Surrogate-model predictions

| crystal | symmetry | system | method | remark | result |
|---|---|---|---|---|---|
| wurtzite GaN | P63mc | P on N's site next to interstitial Cl | surrogate HSE06 | shallow levels aren't counted | energy of the 0/-1 transition above the valence band top 2.62 eV |
| zinc-blende GaAs | - | calcium at a gallium site next to a W_Ga substitution | ML-HSE06 | - | binding energy for all-neutral constituents 1.4 eV |
| diamond | - | substitutional phosphorus on the carbon sublattice beside gallium substituting for carbon | ML-estimated HSE06 | - | binding energy (positive if they attract) (between neutral defects) 3.58 eV |
| CdTe | F-43m | diffusing Nb interstitials in charge state +3, zinc-blende | ML-predicted r2SCAN | - | energy barrier for diffusion (excluding formation) 1.05 eV |